Estimates for ideal, clean interfaces

According to ML-estimated r²SCAN+rVV10, Im-3m Ta(110) on Cmc21 Bi2SiO5(100) (remark: this method failed a lab check: work of separation) has an ideal work of separation (W_sep) of 4.26 J/m². At the ML-estimated r²SCAN+rVV10 level, a cubic Pt(100)/hexagonal YCu5(10-10) stack shows an ideal work of separation (W_sep) of 4.94 J/m².